tetragonal EuNb2Al2 (P4/nmm) | ML-r2SCAN | Drude plasma energy ħΩ_p 3.05 eV